# Output of a DFT surrogate for known or invented materials (not calculations)

formula	symmetry	system	functional	remark	ionization potential (IP) [eV]
(100) MgTaTe4Tl2 surface	C2/c	-	ML-r2SCAN+rVV10	-	4.02
BeGa2GeN4	C2221	(010) surface	ML-r2SCAN	-	5.91
NaDyO2	Fd-3m	(310) surface	ML-r2SCAN	4f levels left out	4.18
(11-22) FSY surface	P-6m2	-	ML-r2SCAN	-	5.66
(13-1) BeCrF7Sr surface	P2_1/c	-	ML-r2SCAN+U	-	7.43
(001) Ba5HfIn3O18Ta3 surface	P2/m	-	ML-r2SCAN	-	4.19
(01-12) AlGeSe3 surface	R-3	-	ML-r2SCAN+rVV10	-	5.96
(10-11) NOP surface	R32	-	ML-r2SCAN	-	8.16
(021) O3Y2 surface	Pbca	-	ML-r2SCAN+rVV10	-	5.82
NaGaTiO4	Pmmn	(012) surface	ML-r2SCAN	-	6.11
(110) BBe3N3 surface	P4/mmm	-	ML-r2SCAN	-	4.51
Li2MnI6	R-3	(0001) surface	ML-r2SCAN+rVV10	-	6.41
(102) AsCdSbSi surface	I2_12_12_1	-	ML-r2SCAN+rVV10	-	4.97
InPoI	P21/c	(112) surface	ML-r2SCAN+rVV10	-	5.79
(015) Mo2N6Sr3 surface	Imm2	-	ML-r2SCAN+rVV10	-	3.74
W2Cr3O15	P21	(10-1) surface	ML-r2SCAN+U+rVV10	-	8.68
BaF2	P-3m1	(0001) surface	ML-r2SCAN+rVV10	-	8.02
(102) AlBCs2O8Ti2 surface	I-42d	-	ML-r2SCAN	-	5.24
As16WSe7O48	P1	(-122) surface	ML-r2SCAN+rVV10	-	6.54
(001) AgCaSbTe3 surface	P2_1/m	-	ML-r2SCAN+rVV10	-	5.06
(001) AlLiO12P4 surface	C2	-	ML-r2SCAN	-	8.11
PbBr2	P-3m1	(0001) surface	ML-r2SCAN+rVV10	-	7.11
(0001) AsInSe2Zn2 surface	P3m1	-	ML-r2SCAN	-	5.47
(001) LiSe2Y surface	P4_12_12	-	ML-r2SCAN	-	5.49